Estimated by a model fitted to DFT

- Fm-3m VN(100) on P-4m2 InGaAs2(001) [zincblende (100)]: ML-r²SCAN+rVV10 (remark: this method failed a lab check: work of separation) ideal work of separation 1.18 J m-2
- hexagonal Ru(10-11)/ilmenite-type CaSnO3(0001): ML-r²SCAN+rVV10 (remark: this method failed a lab check: work of separation) ideal work of separation 1.04 J m-2
- Sc(0001) on ZnO(10−10) (wurtzite structure): ML-r²SCAN+rVV10 (remark: this method failed a lab check: a work of adhesion's change between two substrates) ideal work of separation 2.68 J m-2
- Pb(111)/RhSi(001): ML-r²SCAN+rVV10 (remark: this method has passed no lab check, and failed one on pairs that react) ideal work of separation 1.45 J m-2
- orthorhombic Ta5B6(010)/tetragonal Dy2O2Te(103): ML-r²SCAN+rVV10 (remark: this method failed a lab check: work of separation) ideal work of separation 1.62 J m-2
- cubic PtP2(110)/cubic CsPbCl3(110): ML-r²SCAN+rVV10 ideal work of separation 0.64 J m-2
- trigonal Ta2C(0001)/tetragonal ZnF2(101): ML-r²SCAN+rVV10 (remark: this method failed a lab check: work of separation) ideal work of separation 2 J m-2
- Cr(110)/ZnGa2O4(001): ML-r²SCAN+rVV10 (remark: this method failed a lab check: a work of adhesion's change between two substrates) ideal work of separation 1.9 J m-2